triclinic TiZnCdO4 (P-1) by ML-r2SCAN+U → modulus of elasticity in shear 31.3 GPa
interface of Hg0.25Mg0.75S0.75Se0.25 with germanium, (110) orientation, at the in-plane lattice constant of Ge by ML-HSE06 with spin–orbit coupling (remark: this method failed a lab check) → valence band offset ΔEv (positive if lower in Ge) -2.05 eV
a-Ga0.47Sn0.33Si0.12Ge0.08O1.76 by ML-r2SCAN with HSE06's shift (remark: a learned potential made the glass; this method failed a lab check) → estimated Tauc-plot optical bandgap 3.03 eV
bcc W, dilute Pd impurity by ML-r2SCAN → solution energy referenced to the solute's elemental chemical potential 1.48 eV
triclinic BeSn2O5(010) surface (P-1), from the bulk band edges by ML-HSE06 → valence band maximum below the vacuum level 8.31 eV
glassy magnesium boron calcium aluminum oxide (B/(Mg+B+Ca+Al) = 0.17, Ca/(Mg+B+Ca+Al) = 0.1, Al/(Mg+B+Ca+Al) = 0.06) by ML-r2SCAN+rVV10 (remark: a learned potential made the glass) → ρ 2.87 g cm⁻³
orthorhombic RbRaAs(010) surface (Pnma) by an ML model of the study of adsorption in HSE06+D4 (starting from r2SCAN's structures) → HSE06-D4 Ead of H 0.02 eV
zirconia(111) (baddeleyite structure)/cadmium(0001) interface by ML-r2SCAN+rVV10 with HSE06 band edges → Ec − EF at the interface 0.98 eV
F dissolved in Cu at 400 K by ML-r2SCAN → Gibbs free energy of grain boundary segregation -1.01 eV
triclinic Cs3K9Cu8Cl20 (P-1) by ML-HSE06 → estimated bandgap 3.94 eV
monoclinic Mg2Ge2SbN3 (C2) by ML-r2SCAN → formation energy from the elements -0.38 eV/atom
monoclinic SrB5As4S6 (P2_1/c) by ML-r2SCAN+rVV10 → estimated bandgap 1.71 eV
VCoSi contact on zinc telluride (001) by ML-r2SCAN → interface energy E_int 1.92 J m-2
Fd-3m TiW(100) [bcc (100)] on P4_2/mnm magnesium fluoride (100), lattice match 3 by ML-r2SCAN+rVV10 (remark: this method failed a lab check) → ideal work of separation (W_sep) 0.86 J m-2
a-B0.54Te0.32Se0.14 by ML-r2SCAN+rVV10 (remark: a learned potential made the glass) → formation energy 0.00 eV/atom
monoclinic Sr3Ta2S8 (P2/m) by ML-r2SCAN+rVV10 → electron effective mass m* 0.56 mₑ